A fitted model's guesses for possibly hypothetical materials:

When a (1 1 0)-oriented surface of Ca3 Sb4 Zn3 (Pm) is calculated with an ML model of the study of adsorption in HSE06 (starting from r2SCAN's structures), the HSE06 adsorption energy of S is -1.01 eV.